# Learned estimates of DFT results for real and hypothetical materials

Q: What does ML-r2SCAN+rVV10 with HSE06 band edges give for P4/nmm BaZrN₂ (001) with a P6₃/mcm Hf₅Ge₃ (0001) overlayer (remark: this method failed a lab check)?
A: The electron barrier is -0.06 eV.

Task: estimate the ML-r2SCAN+rVV10 with HSE06 band edges result for C2/m CuAl(001) on Pnma LaYO3(001) (remark: this method failed a lab check).
Answer: electron barrier 2.58 eV

Q: What does ML-r2SCAN+rVV10 with HSE06 band edges give for I4₁/amd YPO₄ (110) with a Pm-3m TmIn₃ (111) overlayer (remark: this method failed a lab check; 4f levels left out)?
A: The electron barrier is 2.54 eV.

Q: What does ML-r2SCAN+rVV10 with HSE06 band edges give for Fm-3m CaO (100) with a Pm-3m ScPd₃ (111) overlayer (remark: this method failed a lab check)?
A: The electron barrier is 1.97 eV.

Q: What does ML-r2SCAN+rVV10 with HSE06 band edges give for Fm-3m Rb₂PtCl₆ (110) with a Fm-3m TiN (100) overlayer (remark: this method failed a lab check)?
A: The electron barrier is 0.57 eV.

Q: What does ML-r2SCAN+rVV10 with HSE06 band edges give for Cmc2₁ Si₂N₂O (100) with a Fm-3m Ag (111) overlayer (remark: this method failed a lab check)?
A: The electron barrier is 4.02 eV.

Q: What does ML-r2SCAN+rVV10 with HSE06 band edges give for F-43m GaAs (110) with a P6/mmm LaZn₅ (11-21) overlayer, fit 2 (remark: this method failed a lab check)?
A: The electron barrier is 0.70 eV.

Task: estimate the ML-r2SCAN+rVV10 with HSE06 band edges result for Fm-3m Cs₂ZrCl₆ (100) with a Fm-3m Co₂FeAl (100) overlayer (remark: this method failed a lab check).
Answer: electron barrier 0.89 eV

Q: What does ML-r2SCAN+rVV10 with HSE06 band edges give for Fm-3m Al(100) on R3c LiTaO3(11-20) (remark: this method failed a lab check)?
A: The electron barrier is 0.46 eV.

Task: estimate the ML-r2SCAN+rVV10 with HSE06 band edges result for Ibam Ba₂ZnSb₂ (010) with a C2/m TaSb₂ (001) overlayer (remark: this method failed a lab check).
Answer: electron barrier 0.24 eV

Q: What does ML-r2SCAN+rVV10 with HSE06 band edges give for Cmc2₁ Ca₃Ti₂O₇ (100) with a Fm-3m LuS (100) overlayer (remark: this method failed a lab check)?
A: The electron barrier is 0.11 eV.

Q: What does ML-r2SCAN+rVV10 with HSE06 band edges give for P4₂/mnm TiO₂ (100) with a Pm-3m FeCo (110) overlayer (remark: this method failed a lab check)?
A: The electron barrier is 0.61 eV.

Task: estimate the ML-r2SCAN+rVV10 with HSE06 band edges result for Pnma GeSe (100) with a P4₂/mnm CoGa₃ (001) overlayer (remark: this method failed a lab check).
Answer: electron barrier 0.66 eV

Q: What does ML-r2SCAN+rVV10 with HSE06 band edges give for P2₁2₁2₁ KAs (001) with a Fm-3m CoSi₂ (111) overlayer (remark: this method failed a lab check)?
A: The electron barrier is 1.15 eV.

Task: estimate the ML-r2SCAN+rVV10 with HSE06 band edges result for P-4m2 InGaAs₂ (001) [zincblende (100)] with a Pnma Ni₂Si (101) overlayer (remark: this method failed a lab check).
Answer: electron barrier 0.16 eV

Q: What does ML-r2SCAN+rVV10 with HSE06 band edges give for P6₃mc AlN (0001)B with a P4₂/nmc Nb₄O₅ (101) overlayer, fit 2 (remark: this method failed a lab check)?
A: The electron barrier is 2.14 eV.

Q: What does ML-r2SCAN+rVV10 with HSE06 band edges give for I4/mmm Ca₄As₂O (001) with a P-6m2 WN (0001) overlayer (remark: this method failed a lab check)?
A: The electron barrier is 0.23 eV.

Q: What does ML-r2SCAN+rVV10 with HSE06 band edges give for Fm-3m SrS (100) with a Cmcm ZrGe₂ (001) overlayer, fit 2 (remark: this method failed a lab check)?
A: The electron barrier is 1.27 eV.

Q: What does ML-r2SCAN+rVV10 with HSE06 band edges give for P63/mmc Ti3Al(20-21) on Cmce BaB2Se6(001) (remark: this method failed a lab check)?
A: The electron barrier is 1.15 eV.

Q: What does ML-r2SCAN+rVV10 with HSE06 band edges give for P6₃/mmc GaSe (0001) with a Cmcm SrSn (010) overlayer (remark: this method failed a lab check)?
A: The electron barrier is 0.05 eV.

Task: estimate the ML-r2SCAN+rVV10 with HSE06 band edges result for R-3m B₆P (01-12) with a Fm-3m Ag (111) overlayer (remark: this method failed a lab check).
Answer: electron barrier 1.51 eV

Q: What does ML-r2SCAN+rVV10 with HSE06 band edges give for P6₃/mmc GaS (0001) with a Fm-3m Cu (111) overlayer (remark: this method failed a lab check)?
A: The electron barrier is 0.44 eV.

Task: estimate the ML-r2SCAN+rVV10 with HSE06 band edges result for P-4m2 CdZnTe₂ (001) [zincblende (100)] with an I4/mcm CoSn₂ (101) overlayer (remark: this method failed a lab check).
Answer: electron barrier 0.90 eV

Q: What does ML-r2SCAN+rVV10 with HSE06 band edges give for Pmmn Cu3Al(100) on Fdd2 Sr3As4(010) (remark: this method failed a lab check)?
A: The electron barrier is 0.44 eV.

Q: What does ML-r2SCAN+rVV10 with HSE06 band edges give for P42/mnm V8N(100) on I4mm BaSrTi2O6(100) [perovskite (110)] (remark: this method failed a lab check)?
A: The electron barrier is 0.06 eV.

Q: What does ML-r2SCAN+rVV10 with HSE06 band edges give for Pm-3m ErMg(100) on I4/mmm Ba2ZrS4(001) (remark: this method failed a lab check; 4f levels left out)?
A: The electron barrier is -1.01 eV.

Q: What does ML-r2SCAN+rVV10 with HSE06 band edges give for I4₁/amd YVO₄ (110) with a Pm-3m NdZn (100) overlayer (remark: this method failed a lab check; 4f levels left out)?
A: The electron barrier is 0.31 eV.

Task: estimate the ML-r2SCAN+rVV10 with HSE06 band edges result for P63/mmc Cr2AlC(0001) on F-43m AlAs(111)A (remark: this method failed a lab check).
Answer: electron barrier 0.83 eV

Q: What does ML-r2SCAN+rVV10 with HSE06 band edges give for F-43m InSb (100) with a Pmmn RuB₂ (001) overlayer (remark: this method failed a lab check)?
A: The electron barrier is -0.12 eV.

Q: What does ML-r2SCAN+rVV10 with HSE06 band edges give for Pm-3m YMg(100) on P-3m1 La2O3(0001) (remark: this method failed a lab check)?
A: The electron barrier is 0.93 eV.

Q: What does ML-r2SCAN+rVV10 with HSE06 band edges give for C2/c SrSiO₃ (10-1) with a Fm-3m Pd (110) overlayer (remark: this method failed a lab check)?
A: The electron barrier is 2.66 eV.

Task: estimate the ML-r2SCAN+rVV10 with HSE06 band edges result for R-3m RbSmSe₂ (10-14) with a Pnnm NiSb₂ (110) overlayer (remark: this method failed a lab check; 4f levels left out).
Answer: electron barrier 1.20 eV